Mg2Co (space group Cmcm, no. 63) / ML-DFT-r2SCAN / characteristic Debye temperature Θ: 422 K
ZnHf3O7 (space group R3, no. 146) / ML-r²SCANh, of the electrons alone, at long wavelengths / refractive index n: 2.06
ordered Cd0.5Zn0.5S (space group C2/c, no. 15) / ML-r²SCAN shifted to the HSE06 gap / c-axis refractive index at 589 nm: 2.46
Cs2InHfV3O12 (space group P2_13, no. 198) / ML-r²SCAN+U / energy separation to the next valence band of the same spin: 0.000 eV
Ba8Pt3Au2 (space group C2/m, no. 12) / ML-DFT-r2SCAN / solar-weighted absorptance of an optically thick sample: 50.1 %
YSc5Ag9Ge3Pd22 (space group R3m, no. 160) / ML-DFT-r2SCAN / ε2^inter(1.5 eV): 23.8
AuGeTe (space group P-3m1, no. 164) / ML-DFT-r2SCAN / universal anisotropy index A^U: 3.4
BaAc2Al2HfO9 (space group P6_3/mmc, no. 194) / ML-DFT-HSE06 / estimated band gap including spin-orbit coupling: 5.15 eV